compound	space group	case	theory	remark	result
Sb₂O₃(100) with a Cd(0001) overlayer	-	-	ML-r2SCAN+rVV10	this method failed a lab check	ideal work of separation (W_sep) 0.25 J/m2
V₂Ga₅ in contact with GaP(110)	-	-	ML-DFT (r2SCAN)	-	interfacial energy 1.12 J/m2
SrMn2P2	P-3m1	-	ML-r2SCAN+rVV10 and HSE06	-	high-frequency dielectric constant 8.7
NiP3 on 4H-SiC(0001)	-	-	ML-r2SCAN with HSE06 band edges	this method failed a lab check	Ec − EF at the interface 0.73 eV
hexagonal Na₃P(0001)/bixbyite Lu₂O₃(110) stack	-	-	ML-r2SCAN+rVV10	this method failed a lab check	separation work 0.96 J/m2
cubic Zn₆Si₅O₁₆	I4̄3m, no. 217	-	ML-DFT (r2SCAN)	-	mh* 7.6 m₀
triclinic Mo₃CaS₁₀O₃(010) slab	P1̄, no. 2	from the bulk band edges	ML-DFT (r2SCAN)	-	E_vac − E_VBM 5.35 eV
Os₃Hf deposited on amorphous HfSiO₄	-	-	ML-DFT (r2SCAN)	a learned potential made the glass; this method failed a lab check	WF_eff 4.27 eV